Q: What does ML-r2SCAN+rVV10 give for a (010) slab of Cs2BeTe2 in Ibam?
A: The VBM depth below vacuum is 3.13 eV.

Q: What does ML-r2SCAN give for a (100) slab of Pd3GeO8 in Cmmm?
A: The VBM depth below vacuum is 7.31 eV.

Task: estimate the ML-r2SCAN+rVV10 result for a (11-20) slab of HfSiSe5 in R3m.
Answer: VBM depth below vacuum 5.45 eV

Task: estimate the ML-r2SCAN result for the (104) surface of Ce2CdN2S2 in P42/nmc.
Answer: VBM depth below vacuum 4.94 eV

Q: What does ML-r2SCAN+rVV10 give for a (111) slab of tin(II) fluoride in Fm-3m?
A: The VBM depth below vacuum is 6.10 eV.

Task: estimate the ML-r2SCAN result for a (100) slab of Rb(As4O6)(LuF4) in F-43m.
Answer: VBM depth below vacuum 6.40 eV

Q: What does ML-r2SCAN give for the (100) surface of CsTl3Sn4S6 in P21?
A: The VBM depth below vacuum is 4.50 eV.

Q: What does ML-r2SCAN give for a (101) slab of LiVN2 in I-42d?
A: The VBM depth below vacuum is 4.62 eV.

Task: estimate the ML-r2SCAN result for a (101) slab of Rb2HfW2TeO12 in C2/m.
Answer: VBM depth below vacuum 5.40 eV

Q: What does ML-r2SCAN+rVV10 give for a (103) slab of Sr2PdH4 in I4/mmm?
A: The VBM depth below vacuum is 3.97 eV.

Q: What does ML-r2SCAN give for the (010) surface of ZnSiO3 in P-1?
A: The VBM depth below vacuum is 7.33 eV.

Task: estimate the ML-r2SCAN result for the (101) surface of Al19Si7As3S10 in P21/m.
Answer: VBM depth below vacuum 4.88 eV